Neural-network predictions for real and hypothetical materials (not calculations)

Al0.6875Ga0.3125As0.5625P0.4375–InSb0.1875As0.8125 heterointerface grown on GaAs(001) by ML-HSE06 with spin–orbit coupling (remark: this method failed a lab check) => band offset CBM(InAs0.8125Sb0.1875) − CBM(Al0.6875Ga0.3125As0.5625P0.4375) -0.66 eV
AlN/In0.0625Al0.5625Ga0.375N on GaN(10−10) by ML-HSE06 with spin–orbit coupling (remark: this method failed a lab check) => band offset CBM(In0.0625Al0.5625Ga0.375N) − CBM(AlN) -0.83 eV
In0.1875Ga0.8125As0.375P0.625/Al0.4375Ga0.5625As on InP(001) by ML-HSE06 with spin–orbit coupling (remark: this method failed a lab check) => band offset CBM(Al0.4375Ga0.5625As) − CBM(In0.1875Ga0.8125As0.375P0.625) 0.24 eV
Si/Si0.9375Ge0.0625 on Si0.8125Ge0.1875(110) by ML-HSE06 with spin–orbit coupling (remark: this method failed a lab check) => band offset CBM(Si0.9375Ge0.0625) − CBM(Si) 0.03 eV
In0.125Al0.8125Ga0.0625Sb–In0.0625Al0.9375As0.3125Sb0.6875 heterointerface grown on InP(110) by ML-HSE06 with spin–orbit coupling (remark: this method failed a lab check) => band offset CBM(In0.0625Al0.9375As0.3125Sb0.6875) − CBM(In0.125Al0.8125Ga0.0625Sb) 0.08 eV
Si0.0625Ge0.875Sn0.0625/Si0.5Ge0.5 on GaAs(110) by ML-HSE06 with spin–orbit coupling (remark: this method failed a lab check) => band offset CBM(Si0.5Ge0.5) − CBM(Si0.0625Ge0.875Sn0.0625) -0.07 eV
Zn0.6875Hg0.3125Se–AlP0.1875As0.8125 heterointerface grown on InP(001) by ML-HSE06 with spin–orbit coupling (remark: this method failed a lab check) => band offset CBM(AlAs0.8125P0.1875) − CBM(Hg0.3125Zn0.6875Se) 0.62 eV
CdTe0.25S0.75–AlSb0.5As0.5 heterointerface grown on InP(001) by ML-HSE06 with spin–orbit coupling (remark: this method failed a lab check) => band offset CBM(AlAs0.5Sb0.5) − CBM(CdS0.75Te0.25) 0.99 eV
In0.4375Al0.5625As0.625P0.375/Zn0.375Mg0.625Se on InP(001) by ML-HSE06 with spin–orbit coupling (remark: this method failed a lab check) => band offset CBM(Zn0.375Mg0.625Se) − CBM(In0.4375Al0.5625As0.625P0.375) 0.01 eV
Ge0.09375Si0.90625–Zn0.375Mg0.625Se heterointerface grown on GaAs(110) by ML-HSE06 with spin–orbit coupling (remark: this method failed a lab check) => band offset CBM(Mg0.625Zn0.375Se) − CBM(Si0.90625Ge0.09375) 0.44 eV
In0.625Al0.375As0.6875P0.3125–Zn0.5Hg0.5S heterointerface grown on In0.5625Al0.4375P(001) by ML-HSE06 with spin–orbit coupling (remark: this method failed a lab check) => band offset CBM(Hg0.5Zn0.5S) − CBM(In0.625Al0.375As0.6875P0.3125) -0.75 eV
InAs–Al0.375Ga0.625As0.375Sb0.625 heterointerface grown on GaSb(110) by ML-HSE06 with spin–orbit coupling (remark: this method failed a lab check) => band offset CBM(Al0.375Ga0.625As0.375Sb0.625) − CBM(InAs) 0.78 eV
In0.6875Ga0.3125As/GaAs0.9375Sb0.0625 on In0.0625Al0.9375As(001) by ML-HSE06 with spin–orbit coupling (remark: this method failed a lab check) => band offset CBM(GaAs0.9375Sb0.0625) − CBM(In0.6875Ga0.3125As) 0.43 eV
Al0.4375Ga0.5625Sb/Al0.375Ga0.625As0.25Sb0.75 on InP(001) by ML-HSE06 with spin–orbit coupling (remark: this method failed a lab check) => band offset CBM(Al0.375Ga0.625As0.25Sb0.75) − CBM(Al0.4375Ga0.5625Sb) 0.06 eV
Ga0.5In0.5P–AlSb0.125As0.875 heterointerface grown on GaAs(110) by ML-HSE06 with spin–orbit coupling (remark: this method failed a lab check) => band offset CBM(AlAs0.875Sb0.125) − CBM(In0.5Ga0.5P) -0.14 eV
Hg0.625Zn0.0625Mg0.3125S–MgS heterointerface grown on InP(001) by ML-HSE06 with spin–orbit coupling (remark: this method failed a lab check) => band offset CBM(MgS) − CBM(Hg0.625Zn0.0625Mg0.3125S) 1.72 eV
AlN–Ga0.875In0.125N heterointerface grown on In0.125Ga0.875N(0001) by ML-HSE06 with spin–orbit coupling (remark: this method failed a lab check) => band offset CBM(In0.125Ga0.875N) − CBM(AlN) -1.58 eV
In0.5625Al0.4375As0.375P0.625/Al0.75Ga0.25As0.8125P0.1875 on In0.0625Ga0.9375As(001) by ML-HSE06 with spin–orbit coupling (remark: this method failed a lab check) => band offset CBM(Al0.75Ga0.25As0.8125P0.1875) − CBM(In0.5625Al0.4375As0.375P0.625) -0.11 eV
ZnS0.375Te0.625/Si0.90625Sn0.09375 on Ge(110) by ML-HSE06 with spin–orbit coupling (remark: this method failed a lab check) => band offset CBM(Si0.90625Sn0.09375) − CBM(ZnS0.375Te0.625) -0.60 eV
Ge–Ge0.625Si0.375 heterointerface grown on GaAs(110) by ML-HSE06 with spin–orbit coupling (remark: this method failed a lab check) => band offset CBM(Si0.375Ge0.625) − CBM(Ge) -0.07 eV
Ga0.6875In0.3125P–GaP0.1875As0.8125 heterointerface grown on Al0.4375Ga0.5625As(001) by ML-HSE06 with spin–orbit coupling (remark: this method failed a lab check) => band offset CBM(GaAs0.8125P0.1875) − CBM(In0.3125Ga0.6875P) -0.16 eV
In0.8125Ga0.1875As0.8125Sb0.1875–Zn0.3125Mg0.6875S0.25Se0.75 heterointerface grown on In0.625Al0.375As(001) by ML-HSE06 with spin–orbit coupling (remark: this method failed a lab check) => band offset CBM(Zn0.3125Mg0.6875S0.25Se0.75) − CBM(In0.8125Ga0.1875As0.8125Sb0.1875) 1.00 eV
InAs0.8125P0.1875/In0.875Al0.125As on InP(110) by ML-HSE06 with spin–orbit coupling (remark: this method failed a lab check) => band offset CBM(In0.875Al0.125As) − CBM(InAs0.8125P0.1875) 0.08 eV
Ga0.0625In0.9375P–InP heterointerface grown on InP(110) by ML-HSE06 with spin–orbit coupling (remark: this method failed a lab check) => band offset CBM(InP) − CBM(In0.9375Ga0.0625P) 0.02 eV